Machine-learning estimates, not calculations

{"compound": "polar orthorhombic HfO2", "system": "one Cd atom in place of a host Hf atom in the first coordination shell of one Ag atom in place of a host Hf atom", "method": "ML-estimated HSE06", "binding energy (attraction positive) for Ag_Hf(-1) + Cd_Hf(-1) → Ag_Hf–Cd_Hf(-2) [eV]": 0.6}
{"compound": "monoclinic ZrO2", "system": "B on Zr's site next to interstitial Na", "method": "surrogate HSE06", "defect-pair binding energy for B_Zr(-1) + Na_i(+1) → B_Zr–Na_i(0) [eV]": 1.3}